Estimates, from a fitted model

Columns: ML-estimated enthalpy of formation from the elements [eV/atom]; ML-estimated bulk modulus [gigapascals]; ML-estimated thermal conductivity [W/mK]; ML-estimated highest optical mode frequency [cm⁻¹]; ML-estimated coefficient of thermal expansion [10⁻⁶/K]
SSmSn (space group P4/nmm) is -1.5, 68, 13.6, 260, 14.2
NbAl₁.₄₇Cu₀.₅₃ is -0.45, 158, 29.6, 450, 9.8
AlIr₂ is -0.55, 279, 13.2, 340, 8.6
FeSi3 (space group P42/mnm) is -0.24, 148, 10.4, 490, 9.7
Ni4P2O is -0.70, 181, 13.5, 530, 12.5
Lu₅Mg₃ is -0.10, 47.9, 17.4, 200, 14.2
SiTl is 0.19, 43.0, 17.2, 310, 16.1
AlCuPt2 is -0.72, 214, 51, 270, 11.6
GeZn₂ is -0.04, 71, 21.4, 190, 17.3
Na₀.₄Li₁.₆O (space group Fm-3m) is -1.9, 73, 8.4, 530, 24.0
Ni₁₃Sr is -0.05, 154, 47.8, 300, 12.7
Al₄GeO₄ is -2.4, 108, 7.5, 770, 5.7
In₅Nb₄ is -0.13, 122, 12.2, 240, 10.2
Pb₀.₈Ba₀.₂O₁.₉₆₈ is -1.3, 107, 2.16, 660, 8.8
CeCa2 is -0.02, 19.9, 10.7, 160, 18.5
Dy₂Ho₂O₇Sr is -3.8, 141, 1.63, 660, 9.5
NbAl₁.₅₅Cu₀.₄₅ is -0.47, 159, 29.0, 480, 9.9
Ru2N2O is -0.18, 235, 20.7, 820, 6.4
BeRh is -0.59, 220, 124, 460, 9.8
Ru3Pb (space group Pm-3n) is 0.30, 208, 15.0, 210, 10.0
CuS₁₀Sc₆ is -1.9, 85, 2.95, 390, 9.7
K4PtSe2O10 is -1.4, 30.8, 1.30, 870, 32.6
DyHoO3 is -3.9, 156, 2.66, 620, 8.6
Co₃In (space group Pnma) is 0.02, 145, 17.7, 250, 13.9
Al2SeO2 is -2.7, 93, 7.9, 740, 7.5
PrMg2H7 is -0.41, 58, 3.23, 1600, 14.8
Mn₃N₁.₈₈C₀.₀₇ is -0.41, 143, 14.7, 680, 13.5
CaO₃Pb is -2.0, 130, 2.77, 590, 11.2
AlErO₃ is -3.8, 211, 6.7, 730, 8.3
Hf5Si3 is -0.8, 146, 18.0, 390, 8.8
Co2MoN4 is -0.05, 164, 13.0, 940, 9.4
Au₂In₅ is -0.20, 68, 43.6, 140, 18.6